Surrogate-model predictions

1. cubic Nb(100) grown on cubic Si(100): ML-r²SCAN+rVV10 (remark: this method failed a lab check: work of separation) work of separation 4.3 J/m²
2. cubic Ni(110) grown on monoclinic BiO2(100): ML-r²SCAN+rVV10 (remark: this method failed a lab check: work of separation) work of separation 1.71 J/m²
3. Pm-3m TmMg(100) on Pnnm CrB4(101): ML-r²SCAN+rVV10 work of separation 3.85 J/m²
4. monoclinic Nb2Se(001) grown on tetragonal In(101): ML-r²SCAN+rVV10 work of separation 1.08 J/m²
5. tetragonal Ag2ZnSnS4(110) grown on tetragonal BaTiO3(100): ML-r²SCAN+rVV10 work of separation 0.53 J/m²
6. cubic Ar(100) grown on rhombohedral ScBO3(10-14): ML-r²SCAN+rVV10 work of separation 0.15 J/m²
7. tetragonal Co2B(101) grown on tetragonal GdVO4(110): ML-r²SCAN+rVV10 (remark: this method failed a lab check: work of separation) work of separation 1.25 J/m²
8. cubic ScAl3(100) grown on tetragonal V3B2(110): ML-r²SCAN+rVV10 work of separation 4.02 J/m²
9. hexagonal WN(10-10) grown on cubic Ge(111): ML-r²SCAN+rVV10 (remark: this method failed a lab check: work of separation) work of separation 1.42 J/m²
10. hexagonal V2AlC(0001) grown on cubic HoTe(100): ML-r²SCAN+rVV10 work of separation 2.35 J/m²
11. CoSi(001) (FeSi type)–Co(0001) interface: ML-r²SCAN+rVV10 (remark: this method has passed no lab check, and failed one on pairs that react) work of separation 3.99 J/m²
12. orthorhombic TiGe2(010) grown on cubic LaMg2(100): ML-r²SCAN+rVV10 work of separation 2.45 J/m²
13. Mg-terminated KMgF3(001) (cubic perovskite type)–Ir(111) interface: ML-r²SCAN+rVV10 (remark: this method failed a lab check: a work of adhesion's change between two substrates) work of separation 0.57 J/m²
14. Fm-3m Rh(100) on I4/mcm Ni2B(101): ML-r²SCAN+rVV10 work of separation 4.62 J/m²
15. Pm-3m VRh3(100) on Pnma TiB(001): ML-r²SCAN+rVV10 work of separation 5.17 J/m²
16. tetragonal Hf3Te2(001) grown on tetragonal TaP(001): ML-r²SCAN+rVV10 work of separation 1.91 J/m²
17. Pnma Ru4Si3(001) on I4/mcm CoSn2(101): ML-r²SCAN+rVV10 work of separation 2.48 J/m²
18. I4/mcm Ta2Si(211) on Cmcm ZrSi(010): ML-r²SCAN+rVV10 work of separation 3.42 J/m²
19. P-3m1 ThCu2P2(10-11) on P-3m1 MgCl2(0001): ML-r²SCAN+rVV10 work of separation 0.28 J/m²
20. tetragonal NbAs(001) grown on orthorhombic CaTiO3(010): ML-r²SCAN+rVV10 (remark: this method failed a lab check: work of separation) work of separation 2.75 J/m²
21. CoSi2(111) (fluorite type)–Pt(001) interface: ML-r²SCAN+rVV10 (remark: this method has passed no lab check, and failed one on pairs that react) work of separation 4.58 J/m²
22. cubic Cu(110) grown on cubic RuAl(100): ML-r²SCAN+rVV10 work of separation 4.05 J/m²
23. P21/m Ta2Se3(10-1) on Pm-3n V3Ge(110): ML-r²SCAN+rVV10 work of separation 2.45 J/m²
24. orthorhombic LaRh(001) grown on monoclinic MoO2(100): ML-r²SCAN+rVV10 work of separation 1.8 J/m²